Formula & Symmetry & Case & Functional & Remark & Result \\
\hline
VCu2SiRhO7 & #2 & - & ML-r2SCAN & - & static k value 14 \\
Cu2MnO4 & #88 & Mn and Cu on each other's sites, charge: 0 & ML-r2SCAN & - & defect formation energy E_form of a closely spaced antisite pair 0.9 eV \\
Ta2Rb3KC2O10 & #2 & - & ML-r²SCANh & - & static k value 8 \\
InF3 & Pm-3m & F vacancy & ML-HSE06 & further charges may be stable & (+/0) donor level above the valence band 5.2 eV \\
GeB2F8 & #12 & - & ML-r²SCAN+rVV10 and HSE06 & - & ε_inf 2.2 \\
Zr2Cu on ZnO(10-10) & - & - & ML-r2SCAN & - & interfacial energy per unit area (γ_int) -3.8 J/m² \\
Mo(110)/monolayer MoSe2 & - & - & ML-r²SCAN+rVV10 & - & work per unit area to rigidly separate the interface 1.6 J/m² \\
AuCu2Ga12Al39 & #71 & - & ML-r2SCAN & - & resistivity ρ at 300 K 15 uOhm cm \\
rhombohedral oxyfluoride-structured YOF(0001)/Sn(100) interface & - & - & ML-r²SCAN+rVV10 with HSE06 band edges & - & Ec − EF at the interface 3.1 eV \\
amorphous Ta62Hf25Al13 oxide & - & - & ML-r²SCAN+rVV10 & a learned potential made the glass & Young's modulus (Y) 106 GPa \\
AlHfLaSiOx glass (Al:Hf:La:Si = 39:37:15:9) & - & - & ML-r²SCAN+rVV10 & a learned potential made the glass & energy of formation -3.5 eV/atom \\
BaGe2O5 & #64 & Ge-site Co & ML-r²SCAN with HSE06 band edges & further charges may be stable & (0/-) acceptor level above the valence band 2.0 eV \\
Ag2O & #224 & Ag-site Sr & ML-r²SCAN with HSE06 band edges & further charges may be stable & (+/0) donor level above the valence band 1.0 eV \\
wolframite-type NbGaO4 & - & Ga vacancy (Va_Ga) diffusion, ion charge: 3, path: the easiest & ML-r²SCAN on a learned potential's paths & - & migration barrier 2.2 eV \\
Zr3SiO8 & I-42m & at 300 K & ML-r2SCAN & - & isotopically pure κph 5 W/(m·K) \\
K2C4O2S2·2H2O & #14 & - & ML-r²SCAN+rVV10 & - & average electron effective mass 2.5 m0 \\